Estimates, from a fitted model

# ML-estimated fundamental gap [eV]; ML-estimated heat conductivity [W/m·K]; ML-estimated Debye temperature [K]; ML-estimated nanoindentation hardness [GPa]
CsInSi2Se6: 2.4, 0.65, 170, 2.12
Cu1.91Zn0.01O0.9N0.18: 2.3, 2.35, 220, 2.44
AlPSe3: 2.3, 2.47, 210, 2.23
ordered AgSe0.5S1.5: 1.8, 0.51, 180, 1.15
ZnY2Te4: 1.0, 1.37, 190, 2.18
Nb2CdBr12: 2.2, 0.62, 130, 0.98
K2Cd3(In4O7)4: 3.2, 5.6, 370, 7.4
LiSbTe1.8S0.2: 0.43, 0.70, 180, 0.97
lithium tetrachloroaurate: 2.3, 1.17, 150, 0.92
Sn2SbS1.9Se0.1I3: 1.6, 0.53, 150, 0.76
In4CoZnO8: 2.5, 5.3, 410, 8.4
CaZn2As1.2P0.8: 1.5, 3.73, 350, 4.57
PdBrN: 1.5, 9.5, 180, 2.70
Al0.3In0.7Sb: 0.72, 5.1, 230, 3.06
Ag4CdGe2S6: 1.9, 0.283, 210, 1.85
CdLi2GeSe3.6Te0.4: 2.0, 1.42, 220, 1.91
Na0.97K0.03SbS2: 1.7, 1.22, 220, 0.86
Cu0.75Zn0.25Cr2S4 (Fd-3m): 1.1, 2.64, 360, 4.62
Lu0.76Dy0.24VO4: 3.7, 6.3, 410, 7.2
TmSbO4: 4.2, 5.5, 420, 7.1
Ti6Al2Cu3O18 (P6/mcc, No. 192): 2.4, 2.52, 580, 10.3
Mn6AsS5Br (F-43m, No. 216): 2.2, 1.75, 290, 2.55
MnBa2B2O6: 4.3, 2.54, 370, 4.64
Ge2Ca2.97Mn0.03I2O6: 4.0, 1.81, 290, 3.42